Properties predicted by machine learning (not first-principles results)

ML-r²SCAN+rVV10 run on La3CuAs in P4/mbm finished: unscreened plasma energy of free electrons = 2.40 eV
ML-r2SCAN run on LaPdCuSi2 in I-4m2 finished: unscreened plasma energy of free electrons = 5.38 eV
ML-r2SCAN run on Pr4NO3 in No. 13 finished: unscreened plasma energy of free electrons = 5.57 eV
ML-r2SCAN run on Pt12NiCoZn7La7 in No. 160 finished: unscreened plasma energy of free electrons = 2.92 eV
ML-r2SCAN run on HfZn9Ag3SbRu in F-43m finished: unscreened plasma energy of free electrons = 2.44 eV
ML-r2SCAN run on Rh3Mg2Sc2 in No. 166 finished: unscreened plasma energy of free electrons = 4.03 eV
ML-r2SCAN run on Bi6La20Sb9Te5 in No. 39 finished: unscreened plasma energy of free electrons = 2.35 eV
ML-r2SCAN run on Al3Pd4Ba2Ge in No. 115 finished: unscreened plasma energy of free electrons = 4.07 eV